At the ML-r2SCAN level, Rb2PdO3 (rubidium palladium oxide) [P6_3/mcm] shows a hole effective mass mp* of 4 m₀.
According to ML-r2SCAN, glassy (Al2O3)0.7(Y2O3)0.3 (remark: a learned potential made the glass) has a static dielectric constant of 12.
According to ML-r2SCAN with hybrid band edges, a-Ta0.9Er0.1O2.4 deposited on GaAs (remark: a learned potential made the glass; this method failed a lab check; 4f levels left out) has a conduction band offset (CBO, Ta0.9Er0.1O2.4 relative to GaAs) of 1.2 eV.
According to an ML model of a dielectric-dependent hybrid + spin-orbit coupling, the PbHfO3/BiAl0.25Sc0.75O3 interface, (001) orientation, at the in-plane lattice constant of LaInO3 (remark: this method failed a lab check) has a VBO (PbHfO3 − BiAl0.25Sc0.75O3) of 0.1 eV.
According to ML-r2SCAN+rVV10, C7H7TbN2O8 [P-1] has a hole effective mass mp* of 12 m₀.
At the ML-r2SCAN+rVV10 level, the MoN(0001) (δ-MoN structure)/Cr(110) interface (remark: this method failed a lab check) shows an ideal work of separation (W_sep) of 4.6 J m⁻².
According to ML-r2SCAN+rVV10, the B-terminated MgB2(0001) (aluminium diboride structure)/Ni(001) interface (remark: this method failed a lab check) has an ideal work of separation (W_sep) of 5.6 J m⁻².
At the ML-r2SCAN level, Li2IrO3 [C2/c] shows a bulk elastic modulus of 119 GPa.
At the ML-r2SCAN+rVV10 level, glassy (Y2O3)0.296(HfO2)0.592(Ta2O5)0.113 (remark: a learned potential made the glass) shows a Young's modulus E of 126 GPa.
At the ML-HSE06 level, K7Li5Ba5Zn6GeF36 [Cm] shows an estimated band gap of 5.7 eV.
At the ML-r2SCAN+U level, ordered Ta0.5Nb0.5AlSe2O2 [Cc] shows a shear modulus of 29 GPa.
At the ML-HSE06 + spin-orbit coupling level, the InGaP (31.25% In)/InAlP (12.5% In) interface, (001) orientation, at the in-plane lattice constant of GaAs (remark: this method failed a lab check) shows a CBO (In0.125Al0.875P − In0.3125Ga0.6875P) of -0.4 eV.